ML-r2SCAN+rVV10 with HSE06 band edges gives Zn(0001)/SrMoO4(112) an electron barrier of 1.00 eV.
ML-r2SCAN+rVV10 predicts that In and Sr on each other's sites in Sr3In2As4 in C2/c (charge: 0) has an energy to exchange two nearby atoms of 2.29 eV.
ML-DFT (r2SCAN) gives melt-quenched amorphous 65.9SiO2-22Y2O3-12.2TiO2 (mol%) (remark: a learned potential made the glass) an estimated gap with tail states of 3.44 eV.
an ML model of a dielectric-dependent hybrid+SOC predicts that the LaAl0.5Sc0.5O3/CaZrO3 heterojunction grown on GdScO3(001) (remark: this method failed a lab check) has an electron barrier from the first layer into the second of -0.67 eV.
ML-r2SCAN with HSE06 band edges gives ruthenium at the zinc position (RuZn) in CdZn4Se4S in Imm2 (remark: further charges may be stable) a transition level above valence band (+1/0) of 0.86 eV.
ML-r2SCAN+rVV10 gives Fm-3m SrO(100) on Pnma LaRhO3(100) (remark: this method failed a lab check) a work of separation of 1.05 J/m².
ML-DFT (r2SCAN) gives UZr2C3 in P-3m1 a mean linear thermal expansion at 300 K of 5.9 ppm/K.
ML-DFT (r2SCAN) gives the (021) surface of Ca3Au in Cmcm a surface energy of 0.56 J/m².